Estimated by a model fitted to DFT

| compound | method | remark | work of separation [J/m²] |
|---|---|---|---|
| YbSi₂ (112̄1) on a V₂O₅ (001) substrate | ML-r2SCAN+rVV10 | this method failed a lab check: work of separation | 2.2 |
| Al (001) bonded to α-MoB-structured WB (112) | ML-r2SCAN+rVV10 | this method has passed no lab check, and failed one on pairs that react | 3.02 |
| P63/mmc Hf3Al3C5(0001) on Fm-3m ZrC(100) | ML-r2SCAN+rVV10 | - | 2.5 |
| Co₂FeSi (110) on a Ca₃WO₆ (010) substrate | ML-r2SCAN+rVV10 | this method failed a lab check: work of separation | 1.86 |
| F-43m HoAuSn(110) on P4/nmm BiOCl(001) | ML-r2SCAN+rVV10 | - | 0.7 |
| CrB₄ (100) on a Co₂MnGa (110) substrate | ML-r2SCAN+rVV10 | - | 4.6 |
| TaNi₂ (110) on a NiSb (101̄0) substrate | ML-r2SCAN+rVV10 | - | 2.76 |
| PrCd (110) on an Au (100) substrate | ML-r2SCAN+rVV10 | - | 2.8 |
| ScB₂ (0001) on a BeO (0001)A substrate | ML-r2SCAN+rVV10 | this method failed a lab check: work of separation | 3.05 |
| P-3m1 PtSe2(0001) on R-3m LaCuO2(01-12) | ML-r2SCAN+rVV10 | this method failed a lab check: work of separation | 0.49 |
| InTe (100) on a V₂AlC (101̄0) substrate | ML-r2SCAN+rVV10 | - | 1.09 |
| P63/mmc Ti2AlN(0001) on Pca21 ZrO2(210) | ML-r2SCAN+rVV10 | this method failed a lab check: work of separation | 2.41 |
| ZrMo₂ (100) on a Pd (110) substrate | ML-r2SCAN+rVV10 | - | 5.38 |
| SrSn (010) on a Mo₂C (111) substrate | ML-r2SCAN+rVV10 | - | 1.89 |
| Zr₂Ni (110) on a SnO (001) substrate | ML-r2SCAN+rVV10 | this method failed a lab check: work of separation | 1.53 |
| RhTe (101̄1) on a RuB₂ (110) substrate | ML-r2SCAN+rVV10 | - | 2.8 |
| Ni₂Si (001) on a ScSe (100) substrate | ML-r2SCAN+rVV10 | - | 2.26 |
| tetragonal YSi₂ (103) on a TiSb₂ (110) substrate | ML-r2SCAN+rVV10 | - | 1.64 |
| Ga (111) on a Rh (100) substrate | ML-r2SCAN+rVV10 | - | 4.52 |
| NiB (110) on a Ta₂AlC (0001) substrate | ML-r2SCAN+rVV10 | - | 5.12 |
| CrO₂ (101) on an α-W (110) substrate | ML-r2SCAN+rVV10 | - | 3.65 |
| P63/mcm Zr5Si3(10-10) on I4/mmm In(101) | ML-r2SCAN+rVV10 | - | 2.68 |
| AlInAs₂ (100) [zincblende (110)] on a MgSiN₂ (010) substrate | ML-r2SCAN+rVV10 | - | 1.23 |
| Sc₂O₂S (0001) on a Mg₄Ta₂O₉ (0001) substrate | ML-r2SCAN+rVV10 | - | 0.7 |
| P-6m2 TaN(11-20) on Fm-3m Xe(111) | ML-r2SCAN+rVV10 | this method failed a lab check: work of separation | 0.15 |
| HfSi₂ (010) on a Cr (100) substrate | ML-r2SCAN+rVV10 | - | 3.99 |
| Im-3m Li(100) on Pbcn Mo2C(010) | ML-r2SCAN+rVV10 | - | 2.66 |
| P6/mmm YCu5(10-10) on Fm-3m ScSb(100) | ML-r2SCAN+rVV10 | - | 1.7 |
| In(101) on ZnAl2O4(001) (spinel structure) | ML-r2SCAN+rVV10 | this method failed a lab check: a work of adhesion's change between two substrates | 0.49 |
| P63/mmc Zr(0001) on P-4m2 AlGaAs2(100) [zincblende (110)] | ML-r2SCAN+rVV10 | this method failed a lab check: work of separation | 2.65 |
| ZrTe₃ (001) on a MgO (100) substrate | ML-r2SCAN+rVV10 | this method failed a lab check: work of separation | 0.42 |
| Ir (111) on an AgLaOS (102) substrate | ML-r2SCAN+rVV10 | this method failed a lab check: work of separation | 1.79 |